Surrogate-model predictions for known or invented materials (not first-principles results)

At the ML-r2SCAN with HSE06 band edges level, H in an interstitial position (H_i) in Ca3Cu2Zn2As4 (space group P-3m1) (remark: further charges may be stable) shows an acceptor level (−1/0) above E_v of 0.00 eV.

At the ML-DFT-HSE06 level, a native F interstitial (F_i) in BeTl3BrF5 (space group P-4m2) (remark: further charges may be stable) shows an acceptor level (−1/0) above E_v of 0.70 eV.